Estimated by a model fitted to DFT

Compound, Space group, System, Functional, Result
m-ZrO2, -, O_i defect directly beside the Li-on-Zr substitution, ML-HSE06, binding energy (positive if they attract) (Li_Zr(0) + O_i(+1) → Li_Zr–O_i(+1)) 1.92 eV
wurtzite AlN, -, K_i interstitial beside interstitial cobalt, ML-HSE06, neutral binding energy 1.42 eV
Al2O3, C2/m, "P migration by the vacancy mechanism, θ-phase, on O's site, paired with a vacancy of O, charge +1", surrogate HSE06, energy barrier for diffusion (excluding formation) 2.88 eV
fluorite CaF2, -, first-neighbour pair formed by one Be atom in place of a host Ca atom and Al occupying one Ca site, surrogate HSE06, pair binding energy (Al_Ca(-1) + Be_Ca(0) → Al_Ca–Be_Ca(-1)) 1.49 eV